Estimates, from a fitted model

Columns: ML-estimated band gap [eV]; ML-estimated atomic volume [Å³]; ML-estimated thermal conductivity [W/(m K)]; ML-estimated melting point [K]
BaBiFO$_{2}$, 3.43, 18.4, 1.30, 1400
Zr$_{0.2}$Hf$_{0.8}$Ti$_{2}$S$_{6}$, 0.86, 20, 3.22, 1400
LiFeH$_{4}$C$_{2}$BrO$_{6}$, 3.10, 11.5, 1.49, 650
AsSSe, 1.89, 25, 1.78, 540
Cu2Si0.5Sn0.5Se3, 1.00, 22, 1.44, 1000
Cs$_{2}$AgBiBr$_{0.49}$I$_{5.51}$, 1.90, 43, 0.269, 800
AlN$_{0.6}$O$_{1.4}$SeS$_{2}$Cl$_{5}$, 3.14, 26, 1.06, 370
CoO$_{4}$Y$_{2}$ (Fd-3m), 3.07, 13.1, 4.10, 2200
CeO$_{6}$Sn$_{2}$, 3.10, 12.9, 8.2, 1900
Al$_{0.05}$Fe$_{0.95}$Br$_{2}$, 4.01, 26, 1.71, 850
In$_{0.01}$Ga$_{0.99}$CuS$_{2}$, 2.44, 18.8, 5.6, 1500
GaSb$_{0.03}$As$_{0.97}$, 1.29, 23, 21.4, 1400
Ag$_{2}$LiS$_{3}$Tl, 1.47, 22, 0.445, 790
Zn2WSO7, 4.52, 13.6, 1.77, 1100
NaNdS3, 2.36, 23, 1.09, 1100
Bi$_{0.2}$Sc$_{1.8}$Se$_{2.73}$S$_{0.27}$, 1.13, 24, 1.31, 1600